{"formula": "Mn12Al9Zn2InCo", "sg": "P4/mmm, #123", "xc": "ML-DFT (r2SCAN)", "bulk modulus B_0 [GPa]": 94}